Surrogate-model predictions

[ML-estimated r²SCAN+rVV10] Fm3̄m CaSe(100) with a Pnma SrNbO₃(101) overlayer (remark: this method failed a lab check: work of separation): separation work = 1.47 J m-2
[ML-estimated r²SCAN+rVV10] Fm-3m HfB12(111) on Cmcm BaPd(010): separation work = 2.02 J m-2
[ML-estimated r²SCAN+rVV10] Pm-3m YAg(110) on Pm-3m YMg(110): separation work = 1.9 J m-2
[ML-estimated r²SCAN+rVV10] Os(0001) on top of lithiophosphate-structured Li₃PO₄(010) (remark: this method failed a lab check: a work of adhesion's change between two substrates): ideal work of separation (W_sep) = 0.81 J m-2